Estimates, from a fitted model

# ML-estimated high-frequency dielectric constant
Rb2SnBr4 = 3.60
ClC3 = 3.70
La2SeSO4 = 4.32
SrAl<sub>2</sub>Mo<sub>3</sub>O<sub>13</sub> = 3.45
Na2ZnSnSe4 = 5.6
ZnCl = 3.75
KFe(MoO<sub>4</sub>)<sub>2</sub> = 3.72
YbGaO<sub>3</sub> = 3.91
Cd<sub>0.99</sub>Zn<sub>0.01</sub>S = 5.2
TiNbHO<sub>5</sub> = 4.87
HoB<sub>3</sub>O<sub>6</sub> (C2) = 3.11
MnRuBr<sub>5</sub> = 5.1
TaTl2.7K0.3Se4 = 7.0
In6Fe3As4Se18 = 9.9
Nb<sub>0.79</sub>P<sub>0.21</sub>BO<sub>4</sub> = 3.82
Dy<sub>2</sub>S<sub>2</sub>O<sub>7</sub> (Fd-3m) = 3.27
KAlBr<sub>4</sub> = 2.69
Mg<sub>2</sub>B<sub>3</sub>F<sub>13</sub> = 1.70
K<sub>5</sub>HSi<sub>2</sub>N<sub>4</sub> = 3.25
Li<sub>3</sub>V<sub>5</sub>H<sub>24</sub>O<sub>26</sub> = 2.90
Eu2Tb2O5 = 4.73
PdBr<sub>4</sub> = 7.0
Te<sub>0.01</sub>Se<sub>0.99</sub> = 9.1
LiNbSnO<sub>5</sub> = 4.23